Output of a DFT surrogate for real and hypothetical materials (not simulated directly):

tetragonal Rb<sub>2</sub>HgF<sub>4</sub> (I4/mmm), (110) slab by ML-r2SCAN meta-GGA -> surface energy 0.21 J/m²